Values estimated by a neural network for real and hypothetical materials.

Q: What does ML-r2SCAN+rVV10 give for an Ir (100) contact to single-layer HfSe2?
A: The rigid work of separation is 1.54 J m⁻².

Q: What does ML-DFT-HSE06 give for BaNiO3 (P63cm)?
A: The estimated energy band gap is 3.24 eV.

Task: estimate the ML-r2SCAN+rVV10 result for Sr11InSb9 (Iba2).
Answer: hole effective mass 0.52 m_0

Q: What does ML-r2SCAN+rVV10 give for a-Ge16Se59Te25 (remark: a learned potential made the glass)?
A: The energy of formation ΔEf is -0.05 eV/atom.

Task: estimate the ML-DFT-r2SCAN result for hexagonal ZrNi2Sb (P63/mmc).
Answer: estimated energy band gap 0.00 eV

Task: estimate the ML-r2SCAN+rVV10 with HSE06 band edges result for R-3m RbSmS2(0001) on Cm ScAl3N4(010) [wurtzite (11-20)] (remark: 4f levels left out).
Answer: valence band step from ScAl3N4 to RbSmS2 3.17 eV

Task: estimate the ML-r2SCAN+rVV10 result for SrY2S4 (Fd-3m).
Answer: bulk modulus K 62 GPa

Task: estimate the ML-HSE06 + SOC result for the Al0.1875Ga0.8125As/InAs interface on a (001) InP substrate (remark: this method failed a lab check).
Answer: conduction band step from Al0.1875Ga0.8125As to InAs -0.53 eV